Approximate values from a learned model for possibly hypothetical materials

monolayer InSe on Ir(110) was studied in ML-r²SCAN+rVV10 with HSE06 band edges (remark: this method failed a lab check), where its electron injection barrier equals 0.7 eV.

Within ML-r²SCAN+rVV10 with HSE06 band edges, 1L HfS2/TaC(100) (remark: this method failed a lab check) is found to have an electron injection barrier of 0.3 eV.

1L PbI2/NbN(100) was studied in ML-r²SCAN+rVV10 with HSE06 band edges (remark: this method failed a lab check), where its electron injection barrier equals 0.1 eV.

1L HfSe2/IrTe2 was studied in ML-r²SCAN+rVV10 with HSE06 band edges (remark: this method failed a lab check), where its electron injection barrier equals 0.3 eV.

Within ML-r²SCAN+rVV10 with HSE06 band edges, 1L ZrS2/TaN(100) (remark: this method failed a lab check) is found to have an electron injection barrier of 0.4 eV.

1L MoTe2/Pt(100) was studied in ML-r²SCAN+rVV10 with HSE06 band edges (remark: this method failed a lab check), where its electron injection barrier equals 0.8 eV.

monolayer BiOCl on TiTe2 was studied in ML-r²SCAN+rVV10 with HSE06 band edges (remark: this method failed a lab check), where its electron injection barrier equals 0.3 eV.

Within ML-r²SCAN+rVV10 with HSE06 band edges, 1L MoSi2N4/IrO2(110) (remark: this method failed a lab check) is found to have an electron injection barrier of 1.6 eV.

Within ML-r²SCAN+rVV10 with HSE06 band edges, 1L antimonene/Fe(110) (remark: this method failed a lab check) is found to have an electron injection barrier of 0.8 eV.

monolayer ZrS3 on ZrSiSe was studied in ML-r²SCAN+rVV10 with HSE06 band edges (remark: this method failed a lab check), where its electron injection barrier equals 0.3 eV.

monolayer SnS on PtTe2 was studied in ML-r²SCAN+rVV10 with HSE06 band edges (remark: this method failed a lab check), where its electron injection barrier equals 1.2 eV.

Within ML-r²SCAN+rVV10 with HSE06 band edges, 1L ZrNCl/Ag(111) (remark: this method failed a lab check) is found to have an electron injection barrier of 0.1 eV.